| Crystal | Space group | System | Functional | ΔH$_{sol}$ (elemental solute reference) [eV] |
|---|---|---|---|---|
| Ta | Im-3m | dilute Se solute | ML-r2SCAN | 0.08 |
| Ti | P6/mmm, hexagonal | dilute Mg dopant | ML-r2SCAN | 0.72 |